At the ML-DFT (r2SCAN) level, a crystalline Mo3ZrN4 gate on a-SiO2 (remark: a learned potential made the glass; this method failed a lab check) shows an effective work function of 3.50 eV. At the ML-DFT (r2SCAN) level, largely disordered AlNb on amorphous Al2O3 (remark: a learned potential made the glass; this method failed a lab check) shows an effective work function of 3.82 eV. According to ML-DFT (r2SCAN), a Hf3Ta gate on a-ZrO2 (remark: a learned potential made the glass; this method failed a lab check) has an effective work function of 3.71 eV. According to ML-DFT (r2SCAN), a Sr3Au gate on a-ZrO2 (remark: a learned potential made the glass; this method failed a lab check) has an effective work function of 3.54 eV.